Machine-learning estimates, not calculations

Compound & Functional & Remark & Work of separation [J/m²] \\
\hline
InBi (102) deposited on Pt3Si (11-1) & estimated r2SCAN+rVV10 & - & 1.89 \\
Ti3InN (110) deposited on Pt (110) & estimated r2SCAN+rVV10 & - & 6.59 \\
TiN (100) deposited on IrSi (101) & estimated r2SCAN+rVV10 & - & 1.9 \\
Ge (110) deposited on SrHfO3 (001) & estimated r2SCAN+rVV10 & - & 1.41 \\
hexagonal CuAlO2 (11-20) deposited on SrCO3 (001) & estimated r2SCAN+rVV10 & - & 1.22 \\
Be(0001) on TiSi-ended Ti5Si3(10−11) (Mn5Si3 structure) & estimated r2SCAN+rVV10 & this method has passed no lab check, and failed one on pairs that react & 2.6 \\
P63/mmc Co(0001) on C2221 Y3TaO7(110) & estimated r2SCAN+rVV10 & this method failed a lab check: work of separation & 1.55 \\
Bi2Ru2O7 (100) deposited on Bi2TeO6 (010) & estimated r2SCAN+rVV10 & this method failed a lab check: work of separation & 1.42 \\
CuInSe2 (101) deposited on NaBr (110) & estimated r2SCAN+rVV10 & - & 0.28 \\
Pm-3m CoAl(100) on Fm-3m NaBr(100) & estimated r2SCAN+rVV10 & this method failed a lab check: work of separation & 0.99 \\
CoSn2 (101) deposited on cubic NbN (100) & estimated r2SCAN+rVV10 & - & 1.42 \\
MoSi2 (110) deposited on Mo3Si (111) & estimated r2SCAN+rVV10 & - & 4.13 \\